formula	symmetry	case	theory	result
Ag	Fm-3m	dilute Sn solute	ML-r2SCAN	heat of solution with respect to the pure elemental solute 0.04 eV
Ca2PtGeSi2	Fmmm	-	ML-HSE06	predicted VBM–CBM gap 0.00 eV